Read every value below as a machine-learned estimate of what the stated method would give, not as a calculation or measurement. Some random noise has been added.

For the F_i defect at the Si(001) face beneath a layer of Ta (remark: an idealized interface), the ML-predicted DFT-r2SCAN interface segregation energy (lowest-energy interface site minus semiconductor bulk site) is -1.6 eV.
[ML-predicted DFT-r2SCAN] The segregation energy (negative when the best interface site is more stable than a site inside the semiconductor) for a substitutional C atom placed at the Mo3P-on-Si(111) interface (remark: an idealized interface) is -0.8 eV.
For the segregation energy per atom (most stable interface position minus a position inside the semiconductor) of one Al atom in an interstitial position at the interface of Si(001) with an overlayer of Au2Ga (remark: an idealized interface), ML-predicted DFT-r2SCAN yields -2.6 eV.
Our ML-predicted DFT-r2SCAN estimate of the segregation energy (final minus initial energy as the dopant leaves the semiconductor interior for the best interface site) for an interface between V and Si(110) containing the Hf_i defect (remark: an idealized interface) is about -3.33 eV.
For reference, the ML-predicted DFT-r2SCAN segregation energy (best interface site versus semiconductor bulk, negative values favour pile-up) for an interstitial Cu atom placed at the VSi2 (CrSi2 type)-on-Si(110) interface (remark: an idealized interface) is -1.9 eV.
ML-predicted DFT-r2SCAN predicts the segregation energy (dopant energy at the best interface site minus that inside the semiconductor) for substitutional Al on the Si site at the plane of contact between TaC and Si(110) (remark: an idealized interface) to be about -1.3 eV.
For the interfacial dopant segregation energy for Zn on a host lattice site at the interface of Si(110) with an overlayer of PdSn3 (remark: an idealized interface), the ML-predicted DFT-r2SCAN value is -1.3 eV.
Within ML-predicted DFT-r2SCAN, the interfacial segregation energy (energy at the preferred interface site, taking the semiconductor interior as zero) for the Bi-on-Si substitution sitting between the a-Ti0.6Zn0.4O1.6 film and the SiGe(001) surface (remark: an idealized interface; a learned potential made the glass) comes to about -0.2 eV.
Method: ML-predicted DFT-r2SCAN; property: interfacial dopant segregation energy; structure: an extra C atom between lattice sites at an interface site in the a-Hf0.5Zr0.5O1.45N0.36/Si(001) stack (remark: an idealized interface; a learned potential made the glass); value: -1.25 eV.
